Surrogate-model predictions for known or invented materials (not calculations)

formula; space group; theory; birefringence at long wavelengths
PtHfF6; C2/m; ML-r2SCAN+rVV10 shifted to the HSE06 gap; 0.084